Learned estimates of DFT results for materials that may not exist (not calculations):

- amorphous Si86Ta12Ti2 oxide: ML-HSE06 (remark: a learned potential made the glass) estimated bandgap with tail states 5.61 eV
- non-crystalline Se₂₇Si₁₄As₁₀S₄₉: ML-r²SCAN+D3 (remark: a learned potential made the glass) estimated bandgap without tail states 2.21 eV
- amorphous Ga43Si16Se29Te12: ML-HSE06 (remark: a learned potential made the glass) estimated bandgap without tail states 2.04 eV
- amorphous As34Sr29Y23Al14 oxide: ML-HSE06 (remark: a learned potential made the glass) estimated bandgap with tail states 4.87 eV
- non-crystalline 83.7SiO₂–9.9Al₂O₃–6.4Y₂O₃ (mol%): ML-r2SCAN (remark: a learned potential made the glass) estimated bandgap with tail states 4.78 eV
- amorphous Ge12Si5S83: ML-r²SCAN+D3 (remark: a learned potential made the glass) estimated bandgap without tail states 2.49 eV
- non-crystalline Sb₂₁Si₁₁S₆₈: ML-r²SCAN+D3 (remark: a learned potential made the glass) estimated bandgap without tail states 2.01 eV
- amorphous Si91La9 oxide: ML-HSE06 (remark: a learned potential made the glass) estimated bandgap with tail states 6.06 eV
- amorphous Si58Ta34Y8 oxynitride with 6% N: ML-r2SCAN (remark: a learned potential made the glass) estimated bandgap with tail states 3.39 eV
- non-crystalline As₂₁Sb₉Te₅₉S₁₁: ML-r²SCAN+D3 (remark: a learned potential made the glass) estimated bandgap without tail states 1.01 eV
- amorphous Si75Mg25 oxynitride with 26% N: ML-r2SCAN (remark: a learned potential made the glass) estimated bandgap with tail states 3.57 eV
- non-crystalline Ge₂₈Se₄Te₆₈: ML-HSE06 (remark: a learned potential made the glass) estimated bandgap without tail states 1.26 eV